Estimated by a model fitted to DFT

Mn migration by the interstitial mechanism in TiO2 (P42/mnm) (rutile, charge +3) was studied in ML-estimated DFT-r2SCAN, where its migration barrier equals 1.13 eV. Within surrogate DFT-r2SCAN, diffusion of interstitial Hf in zinc-blende ZnTe (charge state +3) is found to have a migration barrier of 1.6 eV.